At the ML-RPBE level, the (10-14) surface of Ge2TeS (space group R-3m) shows a carbon adsorption energy calculated with the RPBE functional of 4.41 eV.

According to an ML model of the study of adsorption in HSE06 (starting from r2SCAN's structures), the (112) surface of Fe8Al2Si (space group C2/m) has a CO adsorption energy (HSE06) of -1.96 eV.

At the ML-RPBE level, the (30-31) surface of Hf4C2SbP (space group P-6m2) shows a hydrogen adsorption energy calculated with the RPBE functional of -0.70 eV.

At the ML-RPBE level, the (10-11) facet of HgW6Se8 (space group R-3) shows an oxygen adsorption energy calculated with the RPBE functional of 0.68 eV.

According to an ML model of the study of adsorption in HSE06+D4 (starting from r2SCAN's structures), the (123) facet of Y3Au4Al7 (space group Immm) has a ΔE_ads of H (HSE06-D4) of -0.66 eV.

At the ML model of the study of adsorption in HSE06+D4 (starting from r2SCAN's structures) level, the (001) facet of Li2CuVS4 (space group P-42m) shows a ΔE_ads of F (HSE06-D4) of 0.72 eV.

At the ML-r2SCAN meta-GGA level, the (0001) surface of Cs2Pd2Zn (space group R-3m) shows a r2SCAN-calculated hydrogen adsorption energy ΔE_H of -0.08 eV.

At the ML-RPBE level, the (130) facet of ZnGeN2 (space group Pmc21) shows a hydrogen adsorption energy calculated with the RPBE functional of -0.76 eV.

According to ML-RPBE, the (101) facet of NiPdAl (space group P4/nmm) has a hydrogen adsorption energy calculated with the RPBE functional of -0.38 eV.

According to an ML model of the study of adsorption in HSE06 (starting from r2SCAN's structures), the (001) facet of Zr6Sc6SiPd2C2 (space group P4mm) has a HSE06-calculated hydrogen adsorption energy ΔE_H of -0.87 eV.

At the ML model of the study of adsorption in HSE06+D4 (starting from r2SCAN's structures) level, the (100) surface of Ca7ScTe21S3 (space group Pba2) shows a ΔE_ads of H (HSE06-D4) of -0.13 eV.

According to ML-RPBE, the (001) facet of Hf2TiNb4SnC3 (space group C2/m) has an oxygen adsorption energy calculated with the RPBE functional of -2.60 eV.

At the ML-RPBE level, the (10-10) facet of TaCrC2 (space group P63/mmc) shows a nitrogen adsorption energy calculated with the RPBE functional of -0.65 eV.

At the ML-BEEF-vdW, on RPBE's structures level, the (103) facet of Zr2NbPt (space group P4/mmm) shows an adsorption energy ΔE_O calculated with the BEEF-vdW functional of -3.03 eV.

According to an ML model of the study of adsorption in HSE06+D4 (starting from r2SCAN's structures), the (111) facet of CaRh2Zn2 (space group Fddd) has a ΔE_ads of H (HSE06-D4) of -0.89 eV.

According to ML-r2SCAN meta-GGA, the (201) facet of Y2AgZn7 (space group P-4m2) has a r2SCAN-calculated nitrogen adsorption energy ΔE_N of -1.12 eV.